Estimates for ideal, clean interfaces

Calculations on cubic ScPt3(111) deposited on fcc palladium(111) with estimated r2SCAN+rVV10 yield an interfacial work of separation of 4.1 J/m^2.

Calculations on cubic ZrIr3(110) deposited on orthorhombic Pd2B(110) with estimated r2SCAN+rVV10 yield an interfacial work of separation of 3.6 J/m^2.